Al2 As4 Hg1 Si1 in Cmc2<sub>1</sub>, No. 36 by ML-r2SCAN+rVV10 -> formation energy -0.29 eV per atom
double perovskite LiLa<sub>2</sub>MoO<sub>6</sub> by ML-r2SCAN meta-GGA -> formation energy -3.02 eV per atom
CuTlPaCl6 in P-31c by ML-r2SCAN+rVV10 -> formation energy -1.67 eV per atom
Co1 Fe2 Tc1 in Cmcm, No. 63 by ML-r2SCAN meta-GGA -> formation energy 0.13 eV per atom
RbBa3Nb4O16 in Im-3m by ML-r2SCAN meta-GGA -> formation energy -2.74 eV per atom
LaCu in Cmcm by ML-r2SCAN meta-GGA -> formation energy -0.15 eV per atom
C2 Ge1 Sc3 in P6<sub>3</sub>/mmc, No. 194 by ML-r2SCAN meta-GGA -> formation energy -0.70 eV per atom
C8H6N4OS in P-1 by ML-r2SCAN+rVV10 -> formation energy 0.03 eV per atom